Estimates, from a fitted model

# ML-estimated mean atomic volume [Å³]; ML-estimated enthalpy of formation [eV/atom]; ML-estimated room-temperature thermal conductivity [W/mK]
Sc2PIr5B2 | 13.11 -0.9 15
Ca0.99La0.01 | 44.3 -0.03 150
GaSeNO7 (P21/c, no. 14) | 13.90 -1.0 2.1
TbPtC2 | 13.77 -0.50 12
RbNiVO4 (P21/c, no. 14) | 15.19 -2.1 2.5
KGa3O5 (C2/m, no. 12) | 13.01 -2.2 5.5
Li4Os3Ge4 | 14.77 -0.29 8
FeH5CPI2O2 (C2/c, no. 15) | 16.60 -0.67 1.4
CdH6C4O6 | 10.21 -0.78 1.4
Dy2CoIr3PdO12 | 11.81 -1.7 3.6
NaAlSi4O10 | 13.24 -3.1 2.3
Rb3ErLu9SF31 | 14.53 -4.1 1.8
Sr3HoGa3O9 (P63cm, no. 185) | 14.68 -2.9 2.6
Y2ZnO4 | 14.17 -3.3 6.1
La3MgGaS7 | 23.0 -2.0 1.2
Co3H19C6Cl3O14 | 10.02 -0.9 1.8